README: all listed values are machine-learned estimates of what the stated method would give and should not be cited as calculations or measurements. Some random noise has been added.

We report the estimated r2SCAN segregation energy per atom (most stable interface position minus a position inside the semiconductor) for substitutional Zn on the Ge site at an interface site in the NiGa (CsCl type)/Ge(001) stack (remark: an idealized interface) as about -1.2 eV.
Modelling a single As atom replacing Si at the interface of Si(001) with an overlayer of amorphous ErLaO3 (remark: an idealized interface; a learned potential made the glass) with estimated r2SCAN, one finds that the interface segregation energy (lowest-energy interface site minus semiconductor bulk site) is -0.4 eV.
With exchange and correlation described by estimated r2SCAN, the interfacial segregation energy for S on the Ge sublattice sitting between the NbSi2 film and the Ge(110) surface (remark: an idealized interface) is -2.8 eV.
According to estimated r2SCAN, the interface segregation energy (referenced to the dopant inside the semiconductor, negative if the best interface site attracts it) for the Ag_i defect at the interface between ScSb and Si(001) (remark: an idealized interface) equals about -2.3 eV.
Note on the Sb-on-Ge substitution at the plane of contact between CaGe (CrB type) and Ge(001) (remark: an idealized interface): segregation energy (best interface site versus semiconductor bulk, negative values favour pile-up) with estimated r2SCAN is about -1.3 eV.
